Estimates from a network trained on simulations for materials that may not exist (not first-principles results).

We ran ML-r2SCAN+rVV10 with HSE06 band edges on Pr on Mg's site in Ca3Mg2As2S2 (space group R3m) (in the growth that favours it most) (remark: further charges may be stable) and found that its formation energy ΔEf with the Fermi level at the center of the bandgap is 1.03 eV. When N on S's site in KNdS2 (space group R-3m) (in the growth that favours it most) is calculated with ML-r2SCAN+rVV10 with HSE06 band edges (remark: further charges may be stable), the formation energy ΔEf with the Fermi level at the center of the bandgap is 1.64 eV. When Li incorporated on the Nb sublattice in NbBiSrO6 (space group P-31c, #163) (in the growth that favours it most) is calculated with ML-r2SCAN with HSE06 band edges (remark: further charges may be stable), the formation energy ΔEf with the Fermi level at the center of the bandgap is 3.72 eV. We ran ML-r2SCAN with HSE06 band edges on an Ag-on-In antisite in Ag8GaIn7Se16 (space group I-43d, #220) (in the growth that favours it most) (remark: further charges may be stable) and found that its formation energy ΔEf with the Fermi level at the center of the bandgap is 0.86 eV. We ran an ML model of the study of a defect (r2SCAN+rVV10, against HSE06's band edges) on H at an interstitial site in HfTl2Fr2Te2Cl2 (space group Cmmm, #65) (remark: further charges may be stable) and found that its mid-gap defect formation energy in the most favourable chemical-potential limit is 1.06 eV. When an O interstitial in ThCeO4 (space group P-3m1, #164) (in the growth that favours it most) is calculated with ML-r2SCAN with HSE06 band edges (remark: further charges may be stable), the formation energy ΔEf with the Fermi level at the center of the bandgap is 2.16 eV. We ran ML-r2SCAN with HSE06 band edges on Cl incorporated on the O sublattice in TaLi3O4 (space group C2/c, #15) (in the growth that favours it most) (remark: further charges may be stable) and found that its formation energy ΔEf with the Fermi level at the center of the bandgap is 0.83 eV. When interstitial Li in P2O5 (space group Pnma) (in the growth that favours it most) is calculated with ML-r2SCAN+rVV10 with HSE06 band edges (remark: further charges may be stable), the formation energy ΔEf with the Fermi level at the center of the bandgap is 0.92 eV. We ran ML-r2SCAN with HSE06 band edges on La on Ge's site in LaGeAsO6 (space group P312) (in the growth that favours it most) (remark: further charges may be stable) and found that its formation energy ΔEf with the Fermi level at the center of the bandgap is 3.41 eV. When F incorporated on the O sublattice in TaScRa2O6 (space group Fm-3m, #225) (in the growth that favours it most) is calculated with ML-r2SCAN with HSE06 band edges (remark: further charges may be stable), the formation energy ΔEf with the Fermi level at the center of the bandgap is -0.96 eV. We ran ML-r2SCAN with HSE06 band edges on La incorporated on the Ba sublattice in Lu2BaO4 (space group Pnma, #62) (in the growth that favours it most) (remark: further charges may be stable) and found that its formation energy ΔEf with the Fermi level at the center of the bandgap is -1.46 eV. We ran ML-r2SCAN+rVV10 with HSE06 band edges on N incorporated on the O sublattice in HfPb2O4 (space group Pbam, #55) (in the growth that favours it most) (remark: further charges may be stable) and found that its formation energy ΔEf with the Fermi level at the center of the bandgap is 2.67 eV. We ran ML-r2SCAN with HSE06 band edges on H at an interstitial site in UTm6O12 (space group R-3, #148) (in the growth that favours it most) (remark: further charges may be stable) and found that its formation energy ΔEf with the Fermi level at the center of the bandgap is 0.03 eV. We ran an ML model of the study of a defect (r2SCAN+rVV10, against HSE06's band edges, with one trapped carrier's self-interaction removed) on H at an interstitial site in InZnAsSe (space group R3m, #160) (remark: further charges may be stable) and found that its mid-gap defect formation energy in the most favourable chemical-potential limit is 1.51 eV. We ran ML-r2SCAN with HSE06 band edges on interstitial O in Co2O3 (space group Fddd) (in the growth that favours it most) (remark: further charges may be stable) and found that its formation energy ΔEf with the Fermi level at the center of the bandgap is 3.50 eV. We ran ML-r2SCAN+rVV10 with HSE06 band edges on In on Te's site in ScSiTe3 (space group P-31m) (in the growth that favours it most) (remark: further charges may be stable) and found that its formation energy ΔEf with the Fermi level at the center of the bandgap is 2.28 eV.